Estimated by a model fitted to DFT

P4̄m2 Si₃Ge(112) [diamond structure (110)] with a Cc Cu₂SiSe₃(010) overlayer was studied in ML-r2SCAN+rVV10, where its work of separation equals 2.01 J m⁻².
Within ML-r2SCAN+rVV10, Pm3̄m MgAu(111) with a Cmcm Y₃Ge₄(001) overlayer is found to have a work of separation of 1.94 J m⁻².